{"formula": "Br2Pd3Pt4", "sg": "C2/m, No. 12", "xc": "ML-r²SCAN", "resistivity times mean free path along worst axis [×10⁻¹⁶ Ω m²]": 37.1}
{"formula": "La2Rh3Si2", "sg": "C2/m, No. 12", "xc": "ML-r²SCAN", "resistivity times mean free path along worst axis [×10⁻¹⁶ Ω m²]": 33.4}
{"formula": "Zr5C4Cl2", "sg": "P-3m1, No. 164", "xc": "ML-r²SCAN", "resistivity times mean free path along worst axis [×10⁻¹⁶ Ω m²]": 258}
{"formula": "MgNiIn2", "sg": "Cmcm, No. 63", "xc": "ML-r²SCAN", "resistivity times mean free path along worst axis [×10⁻¹⁶ Ω m²]": 17.4}
{"formula": "CrV6Cu", "sg": "P4/mmm, No. 123", "xc": "ML-r²SCAN", "resistivity times mean free path along worst axis [×10⁻¹⁶ Ω m²]": 13.4}
{"formula": "La4Ti3Pd2", "sg": "P2/m, No. 10", "xc": "ML-r²SCAN", "resistivity times mean free path along worst axis [×10⁻¹⁶ Ω m²]": 38.7}
{"formula": "IrGa2", "sg": "P-3m1, No. 164", "xc": "ML-r²SCAN", "resistivity times mean free path along worst axis [×10⁻¹⁶ Ω m²]": 17.0}
{"formula": "Al4GaAsS", "sg": "C2/m, No. 12", "xc": "ML-r²SCAN", "resistivity times mean free path along worst axis [×10⁻¹⁶ Ω m²]": 42.4}